Approximate values from a learned model for materials that may not exist

1. WGa$_3$N$_5$ in P2$_1$, N vacancy migration, ion charge: -3, path: the easiest: ML-r2SCAN on a learned potential's paths migration barrier 1.8 eV